Estimates for ideal, clean interfaces

{"formula": "tetragonal InGaSb2 (100) [zincblende (110)] deposited on rhombohedral TiNb3O6 (10-11)", "xc": "ML-predicted r²SCAN+rVV10", "separation work [J m-2]": 0.53}
{"formula": "P63/mmc Re(10-10) on Fm-3m AgBr(100)", "xc": "ML-predicted r²SCAN+rVV10", "remark": "this method failed a lab check: work of separation", "separation work [J m-2]": 1.61}